Estimated by a model fitted to DFT

wurtzite AlN (P63mc), Mg on Al's site next to interstitial C | ML-predicted HSE | pairing energy (EF at midgap, > 0 is attractive): 0.64 eV
zincblende SZn (F-43m), Zn-site W paired with K in an interstitial position (W_Zn–K_i) | ML-HSE | pairing energy ((W_Zn–K_i)[−1] from W_Zn[−2] + K_i[+1], > 0 is attractive): 1.35 eV
cubic diamond (C), Mo on a lattice site paired with P on a lattice site (Mo_C–P_C) | ML-HSE | pairing energy (EF at midgap, > 0 is attractive): -1.02 eV
tungstenite (S2W) (P63/mmc), W-site In paired with S-site N (In_W–N_S) | surrogate HSE | pairing energy ((In_W–N_S)[−1] from In_W[−1] + N_S[0], > 0 is attractive): 0.24 eV
polar orthorhombic HfO2 (Pca21), O-site I paired with Hf-site Y (I_O–Y_Hf) | ML-predicted HSE | pairing energy ((I_O–Y_Hf)[+5] from I_O[+5] + Y_Hf[0], > 0 is attractive): 0.85 eV
bixbyite In2O3 (Ia-3), In-site Al paired with In-site Be (Al_In–Be_In) | ML-predicted HSE | pairing energy ((Al_In–Be_In)[−1] from Al_In[0] + Be_In[−1], > 0 is attractive): -0.04 eV
HfO4Zr (Pc), Hf-site C paired with Hf-site La (C_Hf–La_Hf), chemically ordered alloy | ML-HSE | pairing energy ((C_Hf–La_Hf)[−5] from C_Hf[−4] + La_Hf[−1], > 0 is attractive): 0.17 eV
2H-Se2W, W-site As paired with H in an interstitial position (As_W–H_i) | ML-predicted HSE | pairing energy ((As_W–H_i)[0] from As_W[−1] + H_i[+1], > 0 is attractive): 0.88 eV